Approximate values from a learned model for real and hypothetical materials.

Sr₃Au₂Ga₉ (space group Immm) by ML-r2SCAN -> width of hyperbolic range 0.00 eV
PdGeRh (space group Pca2₁) by ML-r2SCAN -> width of hyperbolic range 0.00 eV
Ti₄PdSnO (space group Cmcm) by ML-r2SCAN -> width of hyperbolic range 0.00 eV
Ca5La15Mo8Au4 (space group Immm) by ML-r2SCAN -> width of hyperbolic range 0.00 eV
HfIr₆Cu₅ (space group Immm) by ML-r2SCAN -> width of hyperbolic range 0.00 eV
Ni₂IrPbB (space group P4/mmm) by ML-r2SCAN -> width of hyperbolic range 0.00 eV
Ba₂Au₄PbSb₃ (space group P4̄m2) by ML-r2SCAN -> width of hyperbolic range 0.00 eV
Sc₅TiIr₄ (space group P4/mmm) by ML-r2SCAN -> width of hyperbolic range 0.00 eV
Ta₃Cu₅ (space group Cmmm) by ML-r2SCAN -> width of hyperbolic range 0.00 eV
NiPt₅Zn₂ (space group P4/mmm) by ML-r2SCAN -> width of hyperbolic range 0.00 eV
ordered Ca₃Al₀.₅Ga₀.₅ (space group I4/mmm) by ML-r2SCAN -> width of hyperbolic range 0.00 eV
Co₃TcRh₄ (space group P4/mmm) by ML-r2SCAN -> width of hyperbolic range 0.00 eV